# Approximate values from a learned model for possibly hypothetical materials

crystal  symmetry  case  theory  remark  result
rhombohedral Rb$_2$Mg(SeO$_3$)$_2$  R$\bar{3}$m, no. 166  -  ML-r²SCAN  -  electronic band gap at the r2SCAN level without SOC 5.08 eV
rhombohedral K$_6$FeSi$_8$  R3, no. 146  -  ML-r²SCAN  -  cohesive energy (E$_{coh}$) 3.14 eV/atom
monoclinic RaCa$_2$CoF$_8$  P2/m, no. 10  -  ML-r2SCAN+U  -  elastic stiffness constant C$_{12}$ 49 GPa
hexagonal Ag$_2$Co$_3$NbO$_8$  P6$_3$mc, no. 186  -  ML-r2SCAN+U  -  predicted E$_g$^dir 1.75 eV
trigonal AgPrSe$_2$(01$\bar{1}$1)  P$\bar{3}$m1, no. 164  from the bulk band edges  ML-r²SCAN  4f levels left out  conduction band minimum below the vacuum level 3.66 eV
rhombohedral YKTeSe  R$\bar{3}$m, no. 166  -  ML-r2SCAN+rVV10  -  κ$_L$,min 0.464 W/m-K
orthorhombic YScMoAs$_2$Os  Pbam, no. 55  -  ML-r²SCAN  -  elastic stiffness constant C$_{13}$ 97 GPa
tetragonal Be$_4$Al$_4$ZnGaNi$_2$  I4$_1$/amd, no. 141  -  ML-r²SCAN  -  imaginary part of the dielectric constant due to interband transitions at 1 eV 24.4
cubic KSbF$_6$  Fm$\bar{3}$m, no. 225  -  ML-r2SCAN + spin-orbit coupling  -  CB spin splitting 0.0 meV
ZrCd(AsSe4)2  I-4m2  -  ML-r2SCAN shifted to the HSE06 gap  -  refractive index along the c axis at 589 nm 3.57
GeMoO3  Pm-3m  -  ML-r²SCAN  -  cohesive energy (E$_{coh}$) 4.96 eV/atom
amorphous In60Ge23Zn17 oxide  -  -  ML-r2SCAN+rVV10  a learned potential made the glass  average number of nearest neighbors per cation 5.17
K2NaAgSe2  Ibam  at 300 K  ML-r2SCAN+rVV10  -  wave-like tunneling share of κ$_L$ in percent 16.4
ScFe9Cu2Sb4P8  Pm  -  ML-r²SCAN  -  elastic anisotropy (universal index) 0.250
Ta–C glass (24 at.% Ta and 76 at.% C, mass density 1.996 g cm⁻³)  -  -  ML-r2SCAN+rVV10  a learned potential made the glass  bond length (mean) 1.768 Å
orthorhombic GaVO$_4$  Cmcm, no. 63  -  ML-r²SCAN  -  magnetic transition temperature (MFA) 31 K
cubic NiRhZnGe  F$\bar{4}$3m, no. 216  -  ML-r²SCAN  -  imaginary part of the dielectric constant due to interband transitions at 0.5 eV 28.4
C2/m Y$_2$Si$_2$O$_7$(110) grown on I4$_1$/amd ZrSiO$_4$(100)  -  -  ML-r2SCAN+rVV10  -  interface dipole -0.76 eV
trigonal K$_2$Ca$_2$Ge$_2$S$_7$  P$\bar{3}$1m, no. 162  at a temperature of 300 K  ML-r²SCAN  -  median velocity of the phonons responsible for heat conduction 2.15 km s⁻¹
tetragonal Ca$_3$ScZn$_4$  P4/mmm, no. 123  -  ML-r²SCAN  -  DOS(E$_F$) (with SOC) 0.591 per eV per atom
tetragonal HgNbO$_3$  P4$_1$2$_1$2, no. 92  -  ML-GW (G₀W₀@r2SCAN)  -  predicted E$_g$^SOC 3.56 eV
rhombohedral Ti$_2$Mo$_2$Ru  R$\bar{3}$m, no. 166  -  ML-r²SCAN  -  absorptive part ε$_2$ of the complex permittivity for 633 nm light 34.9
triclinic Cd$_7$Be$_8$IrS$_{16}$  P1, no. 1  -  ML-r²SCAN  -  ρ$_{calc}$ 4.32 g/cm³
Ta–W–P–Se glass (49 at.% Ta, 22 at.% W, 17 at.% P and 12 at.% Se)  -  -  ML-r²SCAN  a learned potential made the glass  average atomic coordination 10.9